Machine-learning estimates, not calculations

[surrogate HSE06] monoclinic HfO2, Li on Hf's site next to Si on Hf's site (remark: shallow levels aren't counted): transition level above valence band (-1/-3) = 1.87 eV
[ML-HSE06] β-Si3N4, C_Si substitution paired with a C interstitial (remark: shallow levels aren't counted): (+2/+1) level measured from the valence band maximum = 1.4 eV
[ML-predicted HSE06] α-Al2O3, interstitial Co next to interstitial H (remark: shallow levels aren't counted): transition level above valence band (+2/0) = 4.87 eV
[ML-estimated HSE06] hexagonal La2O3 [P-3m1], Ta_La substitution paired with a V_O vacancy (remark: shallow levels aren't counted): position of the -3/-4 level above the VBM = 5.1 eV